A fitted model's guesses for known or invented materials (not calculations)

Cs3Ni2F7 (I4/mmm, no. 139) by ML-r2SCAN+U shifted to the HSE06 gap -> birefringence at 589 nm 0.003
CaScNiMo3O9 (P2_1/c, no. 14) by ML-r2SCAN+U shifted to the HSE06 gap -> birefringence at 589 nm 0.5
SrThV2O8 (P4/m, no. 83) by ML-r2SCAN shifted to the HSE06 gap -> birefringence at 589 nm 0.07
Be3MnO4 (I-42m, no. 121) by ML-r2SCAN+U shifted to the HSE06 gap -> birefringence at 589 nm 0.011
C8H14N2O9 (P2_1, no. 4) by ML-r2SCAN+rVV10 shifted to the HSE06 gap -> birefringence at 589 nm 0.10
NaBaI3 (P21/c) by ML-r2SCAN shifted to the HSE06 gap + spin-orbit coupling -> birefringence at 589 nm 0.018
Rb2K2OI2 (I4/mmm, no. 139) by ML-r2SCAN+rVV10 shifted to the HSE06 gap -> birefringence at 589 nm 0.04
Cu2HfBr6 (R-3, no. 148) by ML-r2SCAN+rVV10 shifted to the HSE06 gap -> birefringence at 589 nm 0.20
Fr2K5O2Br3 (I4/mmm, no. 139) by ML-r2SCAN+rVV10 shifted to the HSE06 gap -> birefringence at 589 nm 0.07
Rb4Er3NpO8 (Pc, no. 7) by ML-r2SCAN shifted to the HSE06 gap -> birefringence at 589 nm 0.17
Na9Ti2O8(NO3) (P1, no. 1) by ML-r2SCAN shifted to the HSE06 gap -> birefringence at 589 nm 0.05
Ba(HF2)2 (Fddd) by ML-r2SCAN shifted to the HSE06 gap -> birefringence at 589 nm 0.04